Estimates for ideal, clean interfaces

AuSn(0001) on a TbHg(110) substrate by ML-predicted r2SCAN+rVV10 -> W_sep 2.42 J m⁻²
Zn(0001) bonded to NaTaO3(001) by ML-predicted r2SCAN+rVV10 (remark: this method failed a lab check: a work of adhesion's change between two substrates) -> W_sep 0.56 J m⁻²
Nb2Se(001) on a HfC(100) substrate by ML-predicted r2SCAN+rVV10 -> W_sep 1.67 J m⁻²
ThTe(110) on an YScO3(001) substrate by ML-predicted r2SCAN+rVV10 (remark: this method failed a lab check: work of separation) -> W_sep 1.88 J m⁻²
WN(10-10) on a LaOF(101) substrate by ML-predicted r2SCAN+rVV10 (remark: this method failed a lab check: work of separation) -> W_sep 1.22 J m⁻²
Be(0001) bonded to NbSi2(0001) by ML-predicted r2SCAN+rVV10 (remark: this method has passed no lab check, and failed one on pairs that react) -> W_sep 3.01 J m⁻²
ScB12(111) on a Ta2AlC(0001) substrate by ML-predicted r2SCAN+rVV10 -> W_sep 8.03 J m⁻²
LiZnN(110) on a SrBiO3(010) substrate by ML-predicted r2SCAN+rVV10 -> W_sep 1.65 J m⁻²
NbB2(10-11) on a TaB2(0001) substrate by ML-predicted r2SCAN+rVV10 -> W_sep 4.61 J m⁻²
AlTi4N3(0001) on a CuSe2(001) substrate by ML-predicted r2SCAN+rVV10 -> W_sep 4.22 J m⁻²
TiTe2(0001) on a ZrMo2O8(20-1) substrate by ML-predicted r2SCAN+rVV10 (remark: this method failed a lab check: work of separation) -> W_sep 0.23 J m⁻²
ScPd3(110) on a MgAg(111) substrate by ML-predicted r2SCAN+rVV10 -> W_sep 3.32 J m⁻²
Pm-3m ScPt(111) on P4/mmm K2PdCl4(111) by ML-predicted r2SCAN+rVV10 (remark: this method failed a lab check: work of separation) -> W_sep 2.01 J m⁻²
I4/mmm TiH2(112) on Ccce AuSn4(010) by ML-predicted r2SCAN+rVV10 -> W_sep 1.28 J m⁻²
Sc5Si3(10-10) on a Ge(110) substrate by ML-predicted r2SCAN+rVV10 (remark: this method failed a lab check: work of separation) -> W_sep 2.8 J m⁻²
SrMoO4(001) on a BaCO3(101) substrate by ML-predicted r2SCAN+rVV10 -> W_sep 0.76 J m⁻²